formula  symmetry  functional  interband ε2 (1.25 eV)
calcium bismuth sulfide (CaBiS3)  Pnma  ML-r2SCAN meta-GGA  4.16
Sc-Pd-Ba compound ScPdBa5  P4/mmm  ML-r2SCAN meta-GGA  19.8
Mg-Ir-Ru compound Mg2IrRu  P63/mmc  ML-r2SCAN meta-GGA  20.4
Y2Sr4Sb3O2  I4/mmm  ML-r²SCAN+rVV10  1.33
dysprosium palladium silicide (DyPd2Si2)  I4/mmm  ML-r2SCAN meta-GGA  20.4
Mg2Ta3Zn  R-3m  ML-r2SCAN meta-GGA  32.2
Ni-Au-Pt compound Ni2AuPt  Cmmm  ML-r2SCAN meta-GGA  32.9
UNb3  P2/m  ML-r2SCAN meta-GGA  41.9